# Predictions of a model fitted to DFT for possibly hypothetical materials

When NiCaN2 (space group Ibam, No. 72) is calculated with ML-LDA, the E_form is -0.6 eV/atom.
We ran ML-r²SCAN+rVV10 on Rb2SBr6 (space group I4/m, No. 87) and found that its E_form is -1.0 eV/atom.
When CaWNb6 (space group Amm2, No. 38) is calculated with ML-r²SCAN, the E_form is 0.1 eV/atom.
When Al2TiBr8 (space group C2/c) is calculated with ML-r²SCAN+U+rVV10, the E_form is -1.3 eV/atom.